Estimated by a model fitted to DFT

We ran ML-r2SCAN+rVV10 on orthorhombic chrome carbide (101) on cubic niobium monoxide (100) and found that its work of separation is 4.52 J/m2.